Update: ZrMg₂ ML-estimated formation enthalpy is -0.12 eV/atom.
Update: GdPd2Sb2 ML-estimated nanoindentation hardness is 4.5 GPa.
Update: Rb₃V₂AsSe₁₁ ML-estimated fundamental band gap is 1.11 electron volts.
Update: tellurium disulfide (TeS₂) ML-estimated electron affinity χ is 4.36 electronvolts.
Update: Sr₃NdTa₃O₁₂ ML-estimated zero-frequency dielectric constant is 41.2.
Update: LaSbTe₂O ML-estimated thermal conductivity is 1.23 W/(m K).
Update: CsN3O5 ML-estimated fundamental band gap is 3.16 electron volts.
Update: MnCr₂FeO₈ ML-estimated high-frequency dielectric constant is 6.0.
Update: Fe₀.₈₅Ga₀.₁₅F₃ ML-estimated elastic constant C11 is 134 GPa.
Update: SrV₂Cu₂O₈ ML-estimated average volume per atom is 12.9 Å³.
Update: KAg3S2 ML-estimated fundamental band gap is 0.74 electron volts.
Update: TaH₈N₄Cl ML-estimated highest phonon frequency is 3900 cm⁻¹.
Update: Ti₀.₉₁Hf₀.₀₉N ML-estimated elastic modulus E is 445 GPa.
Update: GaBrO ML-estimated formation enthalpy is -1.69 eV/atom.
Update: Sb₂O₁.₂Te₁.₈ ML-estimated fundamental band gap is 1.18 electron volts.
Update: La₄ZrS₄O₄ ML-estimated fundamental band gap is 2.69 electron volts.